Properties predicted by machine learning for materials that may not exist (not simulated directly)

With ML-r2SCAN+rVV10 with HSE06 band edges, we obtain for a ZrB2 (10-11) [P6/mmm]/Dy2O2Te (103) [I4/mmm] stack (remark: this method failed a lab check; 4f levels left out) an electron barrier of 0.42 eV.
With ML-r2SCAN+rVV10 with HSE06 band edges, we obtain for a Ti5Si3 (10-10) [P63/mcm]/BaTiF6 (10-10) [R-3m] stack (remark: this method failed a lab check) an electron barrier of 0.46 eV.
Calculations on a (10-11)-oriented surface of TiMnIr in P-62m with ML-r2SCAN+rVV10 yield a surface energy of 2.63 J/m².
With ML-r2SCAN meta-GGA, we obtain for Ti6VIn5 in P2/m an estimated band gap of 0.00 eV.
Calculations on crystalline Ti3ZrN4 in contact with a-ZrO2, interfacial oxygen 2 nm⁻² with ML-r2SCAN meta-GGA (remark: a learned potential made the glass; this method failed a lab check) yield an effective work function of 3.92 eV.
With ML-r2SCAN meta-GGA, we obtain for the ZnSe (110)/WGe2 interface an interface energy of 1.44 J/m².
With ML-r2SCAN meta-GGA, we obtain for the AlGaAs2 (001)/TiNi interface an interface energy of 0.34 J/m².
Calculations on the AlGaN2 (10-10)/ScSe interface with ML-r2SCAN meta-GGA yield an interface energy of -0.30 J/m².